Approximate values from a learned model for known or invented materials (not first-principles results):

ML-DFT-r2SCAN run on Hf₄Ru₂In₅ [P2/m, #10] finished: magnetisation = 0.02 T
ML-DFT-r2SCAN run on Al₂Cr₃Co₃GeSb₄ [Cm, #8] finished: magnetisation = 0.24 T
ML-r²SCAN+rVV10 run on Cr₂ZrGeSe₆ [Fdd2, #43] finished: magnetisation = 0.31 T
ML-DFT-HSE06 run on MnZr2O6 [Pbcn] finished: magnetisation = 0.00 T
ML-DFT-r2SCAN run on Fe₃Co₆NiGa₂ [P3̄m1, #164] finished: magnetisation = 1.63 T
ML-DFT-r2SCAN run on HfMn₄Be₉Ni₃Rh [R3m, #160] finished: magnetisation = 0.42 T
ML-r²SCAN+U+rVV10 run on Fe₃TeI₅ [Cm, #8] finished: magnetisation = 0.00 T
ML-DFT-r2SCAN run on Mn₁₂V₁₅ZnGa₂ [C2/m, #12] finished: magnetisation = 0.17 T
ML-DFT-r2SCAN run on YMnCo₄ [I4̄m2, #119] finished: magnetisation = 1.41 T
ML-r²SCANh run on SrVNiS₇O₁₀ [C2/c, #15] finished: magnetisation = 0.03 T
ML-r²SCAN+U run on Mg₅La₃Mn₄W₄O₂₄ [P1, #1] finished: magnetisation = 0.06 T
ML-DFT-r2SCAN run on Fe₄Pt₂Al₅ [P2/m, #10] finished: magnetisation = 0.16 T